| Crystal | Symmetry | System | Functional | Remark | Defect formation energy at the valence band maximum (q = -1) [eV] |
|---|---|---|---|---|---|
| Li5InSe4 | Pmmn | Pr incorporated on the Li sublattice (Pr_Li), under the most favorable growth conditions for the defect | ML-r2SCAN+rVV10 with HSE06 band edges | further charges may be stable | 6.16 |
| ordered Cd0.5Hg0.25Zn0.25S | I-42m | Hg vacancy (V_Hg), under the most favorable growth conditions for the defect | ML-r2SCAN with HSE06 band edges | further charges may be stable | 3.07 |
| LiAlSi2O6 | C2/c | Fe incorporated on the Li sublattice (Fe_Li), under the most favorable growth conditions for the defect | ML-r2SCAN with HSE06 band edges | further charges may be stable | 8.44 |
| cadmium telluride | P6422 | interstitial H (H_i), under the most favorable growth conditions for the defect | ML-r2SCAN+rVV10 with HSE06 band edges | further charges may be stable | 3.07 |
| bismuth thiophosphate | Ibca | Mg incorporated on the Bi sublattice (Mg_Bi), under the most favorable growth conditions for the defect | ML-r2SCAN+rVV10 with HSE06 band edges | further charges may be stable | 1.88 |
| Cu3As4O3Br3 | Pnma | interstitial H (H_i), under the most favorable growth conditions for the defect | ML-r2SCAN with HSE06 band edges | further charges may be stable | 2.87 |
| SrGaF5 | P212121 | interstitial F (F_i), under the most favorable growth conditions for the defect | ML-r2SCAN with HSE06 band edges | further charges may be stable | 5.06 |
| calcium hexafluoroplumbate | R-3 | Pt incorporated on the Ca sublattice (Pt_Ca), under the most favorable growth conditions for the defect | ML-r2SCAN with HSE06 band edges | further charges may be stable | 6.49 |
| molybdenum sulfide selenide | P63mc | Re incorporated on the Mo sublattice (Re_Mo), under the most favorable growth conditions for the defect | ML-r2SCAN+rVV10 with HSE06 band edges | further charges may be stable | 2.44 |
| monoclinic calcium gallate | - | Er incorporated on the Ca sublattice (Er_Ca), under the most favorable growth conditions for the defect | ML-r2SCAN with HSE06 band edges | further charges may be stable | 6.68 |
| RaCa(SiO3)2 | P321 | interstitial H (H_i), under the most favorable growth conditions for the defect | ML-r2SCAN with HSE06 band edges | further charges may be stable | 6.25 |
| MnSc2Se2S2 | Imma | S vacancy (V_S), under the most favorable growth conditions for the defect | ML-r2SCAN+rVV10 with HSE06 band edges | further charges may be stable | 4.32 |
| Sr2TaN3 | C2/c | H incorporated on the N sublattice (H_N), under the most favorable growth conditions for the defect | ML-r2SCAN with HSE06 band edges | further charges may be stable | 3.73 |
| ordered Hf0.5Ti0.5O2 | P2/c | Nb incorporated on the Ti sublattice (Nb_Ti), under the most favorable growth conditions for the defect | ML-r2SCAN with HSE06 band edges | further charges may be stable | 5.78 |
| CsAgO | I4/mmm | C incorporated on the O sublattice (C_O), under the most favorable growth conditions for the defect | ML-r2SCAN+rVV10 with HSE06 band edges | further charges may be stable | 10.06 |
| ordered AgGa0.5Al0.5S2 | I-4 | Sr incorporated on the Ga sublattice (Sr_Ga), under the most favorable growth conditions for the defect | ML-r2SCAN+rVV10 with HSE06 band edges | further charges may be stable | 3.01 |
| AgGaTeSe | Cc | Pr on Ag's site, in the growth that favours it most | ML-r2SCAN+rVV10 with HSE06 band edges | further charges may be stable | 4.78 |
| MgAl2SiAs4 | Pc | Li incorporated on the Mg sublattice (Li_Mg), under the most favorable growth conditions for the defect | ML-r2SCAN with HSE06 band edges | further charges may be stable | 1.29 |
| CuZn2AlSe4 | I-42m | Li incorporated on the Zn sublattice (Li_Zn), under the most favorable growth conditions for the defect | ML-r2SCAN with HSE06 band edges | further charges may be stable | 1.06 |
| In2GeTe | I-42d | F on Te's site, in the growth that favours it most | ML-r2SCAN+rVV10 with HSE06 band edges | further charges may be stable | 2.12 |
| lead diselenide | Pa-3 | N incorporated on the Se sublattice (N_Se), under the most favorable growth conditions for the defect | ML-r2SCAN+rVV10 with HSE06 band edges | further charges may be stable | 2.81 |
| C4H6MnN6O3 | P21/c | interstitial O (O_i), under the most favorable growth conditions for the defect | ML-r2SCAN with HSE06 band edges | further charges may be stable | 4.04 |
| Ca3InGaO6 | R3m | Ga vacancy (V_Ga), under the most favorable growth conditions for the defect | ML-r2SCAN with HSE06 band edges | further charges may be stable | 5.56 |
| hafnium oxide | P21/c | interstitial O (O_i), under the most favorable growth conditions for the defect | ML-r2SCAN with HSE06 band edges | further charges may be stable | 5.35 |